Surrogate-model predictions for possibly hypothetical materials (not first-principles results):

ML-r2SCAN+rVV10 run on amorphous Ta67Fe24Nb9 oxide (remark: a learned potential made the glass) finished: mass per unit volume = 6.90 g cm⁻³
ML-r2SCAN+rVV10 run on amorphous silicon sodium magnesium phosphorus oxide (Na/(Si+Na+Mg+P) = 0.11, Mg/(Si+Na+Mg+P) = 0.09, P/(Si+Na+Mg+P) = 0.08) (remark: a learned potential made the glass) finished: mass per unit volume = 2.33 g cm⁻³
ML-r2SCAN+rVV10 run on amorphous S-Se-Ge (46 at.% Se and 3 at.% Ge, balance S) (remark: a learned potential made the glass) finished: mass per unit volume = 3.11 g cm⁻³
ML-r²SCAN run on amorphous Fe-Co-P (35 at.% Co and 22 at.% P, balance Fe) (remark: a learned potential made the glass) finished: mass per unit volume = 7.50 g cm⁻³
ML-r2SCAN+rVV10 run on amorphous zirconium magnesium boron oxide (Mg/(Zr+Mg+B) = 0.35, B/(Zr+Mg+B) = 0.07) (remark: a learned potential made the glass) finished: mass per unit volume = 4.65 g cm⁻³
ML-r²SCAN run on amorphous Nb-B (14 at.% B, balance Nb) (remark: a learned potential made the glass) finished: mass per unit volume = 7.96 g cm⁻³
ML-r2SCAN+rVV10 run on amorphous hafnium scandium oxide (Sc/(Hf+Sc) = 0.39) (remark: a learned potential made the glass) finished: mass per unit volume = 7.56 g cm⁻³
ML-r2SCAN+rVV10 run on amorphous Ti44Fe37Ge19 oxide (remark: a learned potential made the glass) finished: mass per unit volume = 4.35 g cm⁻³
ML-r2SCAN+rVV10 run on amorphous Nb-Sb-S (15 at.% Sb and 10 at.% S, balance Nb) (remark: a learned potential made the glass) finished: mass per unit volume = 7.85 g cm⁻³
ML-r2SCAN+rVV10 run on amorphous Sb-Ge-Te (36 at.% Ge and 10 at.% Te, balance Sb) (remark: a learned potential made the glass) finished: mass per unit volume = 5.85 g cm⁻³
ML-r2SCAN+rVV10 run on amorphous Ge-Te-Se (29 at.% Te and 25 at.% Se, balance Ge) (remark: a learned potential made the glass) finished: mass per unit volume = 5.16 g cm⁻³
ML-r2SCAN+rVV10 run on amorphous aluminum titanium silicon oxide (Ti/(Al+Ti+Si) = 0.24, Si/(Al+Ti+Si) = 0.11) (remark: a learned potential made the glass) finished: mass per unit volume = 3.28 g cm⁻³
ML-r2SCAN+rVV10 run on amorphous S-P-Ge (25 at.% P and 24 at.% Ge, balance S) (remark: a learned potential made the glass) finished: mass per unit volume = 2.79 g cm⁻³
ML-r²SCAN run on amorphous Ti-B-Y (41 at.% B and 18 at.% Y, balance Ti) (remark: a learned potential made the glass) finished: mass per unit volume = 4.34 g cm⁻³
ML-r2SCAN+rVV10 run on amorphous boron tin zinc gallium oxide (Sn/(B+Sn+Zn+Ga) = 0.24, Zn/(B+Sn+Zn+Ga) = 0.21, Ga/(B+Sn+Zn+Ga) = 0.1) (remark: a learned potential made the glass) finished: mass per unit volume = 4.47 g cm⁻³
ML-r2SCAN+rVV10 run on amorphous Si85Hf15 oxide (remark: a learned potential made the glass) finished: mass per unit volume = 3.07 g cm⁻³
ML-r2SCAN+rVV10 run on amorphous IGTO (Sn:In:Ga = 70:23:7) (remark: a learned potential made the glass) finished: mass per unit volume = 6.60 g cm⁻³
ML-r2SCAN+rVV10 run on amorphous Se-Zr-Sb (13 at.% Zr and 6 at.% Sb, balance Se) (remark: a learned potential made the glass) finished: mass per unit volume = 4.61 g cm⁻³
ML-r2SCAN+rVV10 run on amorphous Te-Ge-Se-Sn (20 at.% Ge, 11 at.% Se and 4 at.% Sn, balance Te) (remark: a learned potential made the glass) finished: mass per unit volume = 5.37 g cm⁻³
ML-r2SCAN+rVV10 run on amorphous Hf67Al17Ti16 oxide (remark: a learned potential made the glass) finished: mass per unit volume = 7.84 g cm⁻³
ML-r2SCAN+rVV10 run on amorphous Si/Sn-doped HfO2 (15 cation % Si and 7 cation % Sn) (remark: a learned potential made the glass) finished: mass per unit volume = 8.18 g cm⁻³
ML-r2SCAN+rVV10 run on amorphous Si93P7 oxide (remark: a learned potential made the glass) finished: mass per unit volume = 2.23 g cm⁻³
ML-r2SCAN+rVV10 run on amorphous zirconium hafnium lanthanum oxide (Hf/(Zr+Hf+La) = 0.31, La/(Zr+Hf+La) = 0.11) (remark: a learned potential made the glass) finished: mass per unit volume = 6.80 g cm⁻³
ML-r2SCAN+rVV10 run on amorphous zirconium gallium oxide (Ga/(Zr+Ga) = 0.28) (remark: a learned potential made the glass) finished: mass per unit volume = 5.41 g cm⁻³
ML-r2SCAN+rVV10 run on amorphous Te-Se (26 at.% Se, balance Te) (remark: a learned potential made the glass) finished: mass per unit volume = 5.48 g cm⁻³
ML-r2SCAN+rVV10 run on amorphous hafnium niobium scandium zirconium oxide (Nb/(Hf+Nb+Sc+Zr) = 0.22, Sc/(Hf+Nb+Sc+Zr) = 0.19, Zr/(Hf+Nb+Sc+Zr) = 0.08) (remark: a learned potential made the glass) finished: mass per unit volume = 7.09 g cm⁻³
ML-r2SCAN+rVV10 run on amorphous zirconium zinc lead oxide (Zn/(Zr+Zn+Pb) = 0.34, Pb/(Zr+Zn+Pb) = 0.14) (remark: a learned potential made the glass) finished: mass per unit volume = 6.03 g cm⁻³
ML-r2SCAN+rVV10 run on amorphous gallium zirconium oxide (Ga0.84Zr0.16O1.58) (remark: a learned potential made the glass) finished: mass per unit volume = 5.25 g cm⁻³
ML-r2SCAN+rVV10 run on amorphous aluminum germanium indium oxide (Ge/(Al+Ge+In) = 0.3, In/(Al+Ge+In) = 0.12) (remark: a learned potential made the glass) finished: mass per unit volume = 4.15 g cm⁻³
ML-r2SCAN+rVV10 run on amorphous Se-Ga-Ge (14 at.% Ga and 13 at.% Ge, balance Se) (remark: a learned potential made the glass) finished: mass per unit volume = 4.35 g cm⁻³
ML-r²SCAN run on amorphous W-B-C-Mo (32 at.% B, 10 at.% C and 6 at.% Mo, balance W) (remark: a learned potential made the glass) finished: mass per unit volume = 14.78 g cm⁻³
ML-r²SCAN run on amorphous Co-Fe-B (31 at.% Fe and 16 at.% B, balance Co) (remark: a learned potential made the glass) finished: mass per unit volume = 8.07 g cm⁻³